Values estimated by a neural network for real and hypothetical materials.

With ML-r²SCAN+rVV10, we obtain for Fm-3m Ag(111) on Fm-3m Li2Se(111) (remark: this method failed a lab check) a work of separation per unit area of 0.57 J m-2.
With ML-r²SCAN+rVV10, we obtain for P63/mmc BaAgP(10-10) covered by Fm-3m LiCl(100) (remark: this method failed a lab check) a work of separation per unit area of 0.28 J m-2.
Calculations on P42/mnm V8N(100) on Fm-3m Cu(100), fit 3 with ML-r²SCAN+rVV10 (remark: this method failed a lab check) yield a work of separation per unit area of 4.21 J m-2.
With ML-r²SCAN+rVV10, we obtain for Ibam Ba2ZnBi2(110) on P-3m1 HfSe2(0001) (remark: this method failed a lab check) a work of separation per unit area of 0.61 J m-2.
Calculations on Fm-3m Ca(100) on P63/mmc Ru(0001) with ML-r²SCAN+rVV10 (remark: this method failed a lab check) yield a work of separation per unit area of 2.41 J m-2.
Calculations on I-42m Cu2CdGeTe4(001) covered by Pm-3m SrHg(110) with ML-r²SCAN+rVV10 (remark: this method failed a lab check) yield a work of separation per unit area of 1.33 J m-2.
With ML-r²SCAN+rVV10, we obtain for Pm-3m KZnF3(110) covered by Cmcm Y3Ge4(001) (remark: this method failed a lab check) a work of separation per unit area of 1.32 J m-2.
With ML-r²SCAN+rVV10, we obtain for P-4m2 InGaP2(100) [zincblende (110)] covered by F-43m ZnSe(110) (remark: this method failed a lab check) a work of separation per unit area of 1.50 J m-2.
With ML-r²SCAN+rVV10, we obtain for P63mc CdSe(10-10) on P4/mmm CuAu(001) (remark: this method failed a lab check) a work of separation per unit area of 1.55 J m-2.
Calculations on Fm-3m TaN(100) covered by C2/m NbSb2(10-1) with ML-r²SCAN+rVV10 (remark: this method failed a lab check) yield a work of separation per unit area of 1.31 J m-2.
With ML-r²SCAN+rVV10, we obtain for I4/mcm Sn5Si3(101) covered by I41/amd YSi2(103) (remark: this method failed a lab check) a work of separation per unit area of 1.30 J m-2.
With ML-r²SCAN+rVV10, we obtain for P4/nmm LaOBr(001) covered by Fm-3m NdSe(100) (remark: this method failed a lab check) a work of separation per unit area of 0.39 J m-2.
With ML-r²SCAN+rVV10, we obtain for Fm-3m SrF2(111) on I4/mmm Sr2TiO4(001), fit 2 (remark: this method failed a lab check) a work of separation per unit area of 0.55 J m-2.
Calculations on Fm-3m Pd(111) covered by Im-3m W(111), fit 2 with ML-r²SCAN+rVV10 (remark: this method failed a lab check) yield a work of separation per unit area of 4.89 J m-2.
Calculations on R-3m CdCl2(0001) covered by P63/mmc Mg(0001) with ML-r²SCAN+rVV10 (remark: this method failed a lab check) yield a work of separation per unit area of 0.18 J m-2.
With ML-r²SCAN+rVV10, we obtain for Fd-3m LaPt2(100) covered by Fm-3m Cs2GeF6(111) (remark: this method failed a lab check) a work of separation per unit area of 0.85 J m-2.
Calculations on P4/nmm SnO(001) covered by I4mm BaSrTi2O6(110) [perovskite (100)] with ML-r²SCAN+rVV10 (remark: this method failed a lab check) yield a work of separation per unit area of 0.57 J m-2.
With ML-r²SCAN+rVV10, we obtain for P63/mmc WSe2(0001) covered by Pnma TiB(001) (remark: this method failed a lab check) a work of separation per unit area of 1.04 J m-2.
Calculations on I41/a BaMoO4(001) covered by Fd-3m MgIn2S4(100) with ML-r²SCAN+rVV10 (remark: this method failed a lab check) yield a work of separation per unit area of 0.66 J m-2.
Calculations on Fm-3m HfB12(111) covered by R-3m CuRhO2(11-20) with ML-r²SCAN+rVV10 (remark: this method failed a lab check) yield a work of separation per unit area of 3.57 J m-2.
Calculations on Pnma TaVO5(010) covered by Fm-3m NaCl(100) with ML-r²SCAN+rVV10 (remark: this method failed a lab check) yield a work of separation per unit area of 0.41 J m-2.
With ML-r²SCAN+rVV10, we obtain for Cc Cu2SnS3(010) covered by P63/mmc VP(10-10) (remark: this method failed a lab check) a work of separation per unit area of 1.31 J m-2.
Calculations on Cmcm InBr(110) covered by Pnma Ca2Si(100) with ML-r²SCAN+rVV10 (remark: this method failed a lab check) yield a work of separation per unit area of 1.22 J m-2.
With ML-r²SCAN+rVV10, we obtain for I41/amd Sn(100) covered by Fm-3m PbSe(100) (remark: this method failed a lab check) a work of separation per unit area of 0.62 J m-2.
With ML-r²SCAN+rVV10, we obtain for Fm-3m Mg2Si(111) on P63/mmc MoSe2(0001), fit 2 (remark: this method failed a lab check) a work of separation per unit area of 0.47 J m-2.
Calculations on Pnnm RuAs2(010) covered by P63/mmc Nb2GaC(0001) with ML-r²SCAN+rVV10 (remark: this method failed a lab check) yield a work of separation per unit area of 3.56 J m-2.
Calculations on Pm-3n Nb3Au(110) covered by F-43m ZnTe(110) with ML-r²SCAN+rVV10 (remark: this method failed a lab check) yield a work of separation per unit area of 2.40 J m-2.
With ML-r²SCAN+rVV10, we obtain for Pnma SrTa2O6(001) on Fm-3m ZrO2(111) (remark: this method failed a lab check) a work of separation per unit area of 1.48 J m-2.
With ML-r²SCAN+rVV10, we obtain for P63/mmc InGaO3(0001) covered by P63/mmc Ho(10-10), fit 2 (remark: this method failed a lab check) a work of separation per unit area of 4.79 J m-2.
With ML-r²SCAN+rVV10, we obtain for C2/m AlNbO4(110) covered by C2/c Lu2SiO5(10-1) (remark: this method failed a lab check) a work of separation per unit area of 1.38 J m-2.
Calculations on P-43m Cu3NbS4(110) covered by I41/a CaWO4(001), fit 2 with ML-r²SCAN+rVV10 (remark: this method failed a lab check) yield a work of separation per unit area of 0.57 J m-2.
With ML-r²SCAN+rVV10, we obtain for I4/mcm TiSb2(101) covered by Ibam Ti6Ge5(010) (remark: this method failed a lab check) a work of separation per unit area of 2.16 J m-2.